| crystal | symmetry | case | theory | remark | result |
|---|---|---|---|---|---|
| cubic ZrIr3 (111) covered by rhombohedral GaF3 (11-20) | - | - | ML-r²SCAN+rVV10 | this method failed a lab check | ideal work of separation 1.87 J/m2 |
| Ag8Al3 | C2/m | - | ML-DFT (r2SCAN) | - | plasma frequency ωp 7.24 eV |
| Ca3Mg3Ga8 (0 1 1) | Immm | - | ML-DFT (r2SCAN) | - | WF 3.60 eV |
| HfCo/Si (111) contact, with Mg segregation | - | - | ML-DFT (r2SCAN) | - | specific interfacial energy 0.47 J/m2 |
| SiTeO4 | P21/c | - | ML-hybrid DFT (HSE06) | - | predicted E_gap 5.02 eV |
| Pm-3m PbTiO3(100) on P63mc ZnS(10-10) [4H polytype] | - | - | ML-r²SCAN+rVV10 with HSE06 band edges | - | valence-band edge of PbTiO3 above that of ZnS -0.47 eV |
| GaAlP2 | R3m | Fe on Ga's site, in the growth that favours it most | ML-r²SCAN with HSE06 band edges | further charges may be stable | defect formation energy at mid-gap 1.38 eV |
| amorphous magnesium aluminum oxide (Al/(Mg+Al) = 0.11) | - | - | ML-DFT (r2SCAN) | a learned potential made the glass | form. energy -2.76 eV per atom |